Surrogate-model predictions

{"compound": "crystalline InGaZnO4, with Ga and Zn ordered in rows", "system": "Co interstitial immediately neighbouring B occupying one Zn site", "method": "ML-predicted HSE06", "binding energy (Fermi level at the conduction band's bottom) [eV]": 0.2}
{"compound": "tetragonal SrTiO3", "space_group": "I4/mcm", "system": "complex of sodium on the titanium site and a Zn_Sr substitution", "method": "ML-HSE06", "binding energy of the neutral pair [eV]": 0.8}
{"compound": "α-Al2O3", "system": "Ni on Al's site next to interstitial Cu", "method": "surrogate HSE06", "binding energy (positive if they attract) (Ni_Al(-1) + Cu_i(-1) → Ni_Al–Cu_i(-2)) [eV]": 2.33}
{"compound": "cubic InP", "space_group": "F-43m", "system": "Cl interstitial paired with one Lu atom in place of a host In atom at nearest-neighbour distance", "method": "ML-predicted HSE06", "binding energy (positive if they attract) (Lu_In(0) + Cl_i(+1) → Lu_In–Cl_i(+1)) [eV]": 0.35}
{"compound": "silicon", "system": "As_Si-Ge_Si pair", "method": "estimated HSE06", "binding energy (positive if they attract) (As_Si(+1) + Ge_Si(0) → As_Si–Ge_Si(+1)) [eV]": -0.01}
{"compound": "wurtzite GaN", "system": "Cu-on-Ga substitution and Cu on the Ga sublattice on neighbouring sites", "method": "ML-HSE06", "reaction energy gain for Cu_Ga(-1) + Cu_Ga(-1) → Cu_Ga–Cu_Ga(-2) [eV]": -0.01}
{"compound": "germanium", "system": "vacant Ge site next to a C_i interstitial", "method": "surrogate HSE06", "binding energy for v_Ge(0) + C_i(+1) → v_Ge–C_i(+1) [eV]": 2.62}
{"compound": "4H-SiC", "space_group": "P63mc", "system": "nearest-neighbor pair of a C atom at an interstitial site and Sn on the C site", "method": "ML-predicted HSE06", "binding energy (attraction positive) for Sn_C(0) + C_i(+2) → Sn_C–C_i(+2) [eV]": 1.42}
{"compound": "monoclinic ZrO2", "system": "Zr vacancy next to a vacancy on the Zr site", "method": "ML-HSE06", "binding energy of the pair in charge state -2 [eV]": 1.49}
{"compound": "monoclinic HfO2", "space_group": "P21/c", "system": "Fe_Hf-Li_i pair", "method": "ML-estimated HSE06", "binding energy (positive if they attract) (Fe_Hf(-2) + Li_i(+1) → Fe_Hf–Li_i(-1)) [eV]": 1.19}
{"compound": "Hf0.5Zr0.5O2 in hafnia's polar orthorhombic form, with Hf and Zr in alternate (001) planes", "system": "Ta on the Hf site paired with Ti replacing a Hf atom", "method": "ML-predicted HSE06", "pair binding energy at total charge +2 [eV]": 0.01}
{"compound": "anatase TiO2", "space_group": "I41/amd", "system": "C on O's site next to interstitial Cl", "method": "estimated HSE06", "binding energy (positive if they attract) (between neutral defects) [eV]": 1.15}
{"compound": "zircon (ZrSiO4)", "system": "As in place of one O atom paired with a Hf atom occupying a Zr site", "method": "ML-predicted HSE06", "fixed-charge binding energy (q = +1) [eV]": 0.24}
{"compound": "zincite (ZnO)", "system": "nearest-neighbour configuration of an extra Ni atom between lattice sites and substitutional Ag on the Zn site", "method": "ML-estimated HSE06", "energy gain upon Ag_Zn(0) + Ni_i(+2) → Ag_Zn–Ni_i(+2) [eV]": 0.54}
{"compound": "rhombohedral LaAlO3", "system": "F_O-Nb_La pair", "method": "ML-estimated HSE06", "energy released by the reaction F_O(+1) + Nb_La(0) → F_O–Nb_La(+1) [eV]": 0.15}
{"compound": "cubic BN", "system": "complex of a Ga atom occupying a B site and a S atom occupying a N site", "method": "ML-HSE06", "binding energy (positive if they attract) (Ga_B(-1) + S_N(+1) + e⁻ → Ga_B–S_N(-1)) [eV]": 1.3}
{"compound": "zinc-blende GaAs", "system": "As_Ga-Fe_i complex", "method": "ML-estimated HSE06", "binding energy at E_F = the conduction band's bottom [eV]": 0.52}
{"compound": "bromellite (BeO)", "system": "Cl_i defect next to substitutional La on the Be site", "method": "surrogate HSE06", "binding energy (positive if they attract) (La_Be(+1) + Cl_i(-1) → La_Be–Cl_i(0)) [eV]": 1.79}
{"compound": "hexagonal La2O3", "system": "nearest-neighbor pair of a vacant O site and Ag substituting for La", "method": "ML-predicted HSE06", "binding energy (positive if they attract) (Ag_La(0) + v_O(+2) → Ag_La–v_O(+2)) [eV]": 0.87}
{"compound": "rutile SnO2", "space_group": "P42/mnm", "system": "N replacing an O atom next to Si at a Sn site", "method": "ML-predicted HSE06", "binding energy, neutral complex from neutral partners [eV]": 0.12}
{"compound": "wurtzite AlN", "space_group": "P63mc", "system": "nearest-neighbour configuration of substitutional La on the Al site and a single Ta atom replacing Al", "method": "surrogate HSE06", "binding energy of the complex formed via La_Al(0) + Ta_Al(-2) → La_Al–Ta_Al(-2) [eV]": 0.6}
{"compound": "bulk 2H-MoS2", "system": "C on Mo's site next to Cl on S's site", "method": "ML-predicted HSE06", "Fermi-level-dependent binding energy at mid-gap [eV]": 1.29}
{"compound": "beta-Ga2O3", "system": "Ta replacing a Ga atom next to Zn in place of one Ga atom", "method": "surrogate HSE06", "binding energy when E_F lies at the conduction band's bottom [eV]": 0.22}
{"compound": "low quartz (SiO2)", "system": "nearest-neighbor pair of an O atom at an interstitial site and substitutional Cd on the Si sublattice", "method": "surrogate HSE06", "energy released by the reaction Cd_Si(+1) + O_i(+1) → Cd_Si–O_i(+2) [eV]": 1.74}